Estimated by a model fitted to DFT

At the ML-HSE level, Ge migration by the vacancy mechanism in MgO (space group Fm-3m) (rock-salt, on Mg's site, paired with a vacancy of Mg, charge 0) shows a migration barrier of 2.59 eV. According to ML-predicted HSE, an oxygen–zirconium divacancy in monoclinic zirconia (remark: shallow levels aren't counted) has a (1+/0) charge transition level above the VBM of 1.59 eV. At the surrogate HSE level, a complex of Al incorporated on the Si sublattice and In incorporated on the Si sublattice in zincblende Si₀.₅Ge₀.₅ (space group F-43m) (an ordered alloy) shows a pairing energy (isolated defects minus complex) for neutral defects of -0.07 eV. According to estimated r²SCAN, Bᵢ migration in bixbyite yttrium oxide (space group Ia-3) (charge state +3) has a migration barrier of 2.04 eV. At the ML-predicted HSE level, a complex of substitutional Sn and a Mn interstitial in silicon (Si) (remark: shallow levels aren't counted) shows a (2+/1+) charge transition level above the VBM of 0.34 eV. According to ML-estimated HSE, La on Ga's site next to a vacancy of Ga in CuAu-I ordered InGaAs2 (space group P-4m2) (an ordered alloy) has a pairing energy (isolated defects minus complex) for (La_{Ga}–V_{Ga}) (q = -2) from La_{Ga} (q = 0) + V_{Ga} (q = -2) of 0.41 eV. According to ML-estimated r²SCAN, Niᵢ migration in indium phosphide (InP) (charge state 0) has a migration barrier of 0.76 eV. At the surrogate HSE level, Be on Ce's site next to Ga on O's site in ceria (CeO2) (space group Fm-3m) shows a pairing energy (isolated defects minus complex) for E_F = E_v + E_g/2 of 3.71 eV. At the surrogate HSE level, Al on Zr's site next to Te on O's site in HfZrO4 (space group Pc) (an ordered alloy) shows a pairing energy (isolated defects minus complex) for (Al_{Zr}–Te_{O}) (q = +3) from Al_{Zr} (q = -1) + Te_{O} (q = +4) of 2.94 eV. According to ML-predicted HSE, a complex of Te incorporated on the O sublattice and an Al monovacancy in sapphire (alumina) (remark: shallow levels aren't counted) has a (1-/2-) charge transition level below the CBM of 4.78 eV. According to estimated HSE, Znᵢ migration in β-silicon nitride (space group P6₃/m) (charge state +1) has a migration barrier of 0.12 eV. According to estimated HSE, a complex of Al incorporated on the Zn sublattice and W incorporated on the Zn sublattice in zinc telluride (ZnTe) (remark: shallow levels aren't counted) has a (3+/2+) charge transition level above the VBM of 0.23 eV. At the ML-estimated HSE level, C on Sn's site next to interstitial Li in rutile SnO2 (space group P42/mnm) (remark: shallow levels aren't counted) shows a (2+/1+) charge transition level above the VBM of 0.28 eV. According to surrogate HSE, a complex of F incorporated on the O sublattice and Te incorporated on the O sublattice in quartz (silica) (space group P3₂21) has a pairing energy (isolated defects minus complex) for (F_{O}–Te_{O}) (q = +3) from F_{O} (q = +1) + Te_{O} (q = +2) of -0.76 eV. At the surrogate HSE level, N on O's site next to Y on Ga's site in β-Ga2O3 (space group C2/m) shows a pairing energy (isolated defects minus complex) for (N_{O}–Y_{Ga}) (q = +1) from N_{O} (q = +1) + Y_{Ga} (q = 0) of -0.28 eV. At the estimated HSE level, a complex of As incorporated on the Al sublattice and Sb incorporated on the La sublattice in rhombohedral lanthanum aluminate (space group R-3c) shows a pairing energy (isolated defects minus complex) for neutral defects of 0.46 eV. At the ML-estimated HSE level, a complex of Be incorporated on the Zn sublattice and a Mn interstitial in zinc oxide (ZnO) shows a pairing energy (isolated defects minus complex) for (Be_{Zn}–Mnᵢ) (q = +3) from Be_{Zn} (q = 0) + Mnᵢ (q = +3) of 0.97 eV. At the ML-HSE level, a complex of Na incorporated on the In sublattice and Na incorporated on the In sublattice in bixbyite indium oxide (space group Ia-3) shows a pairing energy (isolated defects minus complex) for (Na_{In}–Na_{In}) (q = 0) from Na_{In} (q = 0) + Na_{In} (q = 0) of 1.79 eV. According to ML-estimated r²SCAN, O migration by the vacancy mechanism in SiC (space group F-43m) (3C, on C's site, paired with a vacancy of C, charge 0) has a migration barrier of 3.95 eV. At the estimated HSE level, a complex of Al incorporated on the Sc sublattice and a Li interstitial in cubic scandium oxide shows a pairing energy (isolated defects minus complex) for neutral defects of 0.67 eV. At the ML-predicted HSE level, a complex of In incorporated on the Si sublattice and a Si monovacancy in sinoite (disilicon dinitride oxide) shows a pairing energy (isolated defects minus complex) for E_F = E_v + E_g/2 of -0.32 eV. According to ML-predicted HSE, a complex of K incorporated on the Cu sublattice and Zr incorporated on the Cu sublattice in cuprite cuprous oxide has a pairing energy (isolated defects minus complex) for (K_{Cu}–Zr_{Cu}) (q = +1) from K_{Cu} (q = 0) + Zr_{Cu} (q = +1) of 0.21 eV. According to estimated HSE, a complex of substitutional vanadium and the C self-interstitial in carbon (C) (space group Fd-3m) has a pairing energy (isolated defects minus complex) for (vanadium_{C}–Cᵢ) (q = +1) from vanadium_{C} (q = +1) + Cᵢ (q = 0) of 2.6 eV. According to ML-predicted HSE, Feᵢ migration in tetragonal tin monoxide (space group P4/nmm) (charge state +1) has a migration barrier of 0.51 eV. According to surrogate HSE, a complex of a H interstitial and a Mn interstitial in germanium (Ge) has a pairing energy (isolated defects minus complex) for (Hᵢ–Mnᵢ) (q = 0) from Hᵢ (q = -1) + Mnᵢ (q = +1) of 1.63 eV. According to ML-estimated HSE, a complex of P incorporated on the O sublattice and Ti incorporated on the Ga sublattice in IGZO (InGaZnO₄) (space group P2/m) (an ordered alloy) (remark: shallow levels aren't counted) has a (2+/0) charge transition level above the VBM of 1.65 eV. According to estimated HSE, Niᵢ migration in tetragonal strontium titanate (space group I4/mcm) (charge state +1) has a migration barrier of 1.74 eV. At the ML-estimated HSE level, a complex of K incorporated on the Ga sublattice and Sr incorporated on the Ga sublattice in gallium phosphide (GaP) (remark: shallow levels aren't counted) shows a (1-/2-) charge transition level above the VBM of 1.03 eV. At the ML-predicted HSE level, a complex of In incorporated on the Hf sublattice and a Fe interstitial in hafnon (hafnium silicate) (remark: shallow levels aren't counted) shows a (2+/1+) charge transition level above the VBM of 2.1 eV. At the estimated HSE level, a complex of Mg incorporated on the Zn sublattice and Te incorporated on the Se sublattice in zinc selenide (ZnSe) (remark: shallow levels aren't counted) shows a (2+/0) charge transition level above the VBM of 0.06 eV. At the estimated HSE level, a complex of Zr incorporated on the Hf sublattice and a Na interstitial in o-hafnium oxide (space group Pca2₁) (remark: shallow levels aren't counted) shows a (0/1-) charge transition level below the CBM of 0.39 eV. At the estimated r²SCAN level, Taᵢ migration in garnet YAG (space group Ia-3d) (charge state +1) shows a migration barrier of 1.33 eV.